Surrogate-model predictions

Compound  Symmetry  System  Functional  Result
InGaZnO$_4$  #10  vacant Zn site adjacent to a P substitutional on Zn, ordered mixed crystal  ML-predicted HSE06  binding energy (positive if they attract) (P_Zn(+3) + v_Zn(-1) → P_Zn–v_Zn(+2)) 1.85 eV
Si  -  vanadium in an interstitial position adjacent to C in an interstitial position  ML-HSE06  binding energy (positive if they attract) (C_i(0) + vanadium_i(+1) → C_i–vanadium_i(+1)) 2.08 eV